Compound; Method; Remark; Separation energy per unit area [J m-2]
double-layer PbF4; ML-r2SCAN+rVV10; this method failed a lab check; 0.437
double-layer CuSe2I; ML-r2SCAN+rVV10; this method failed a lab check; 0.277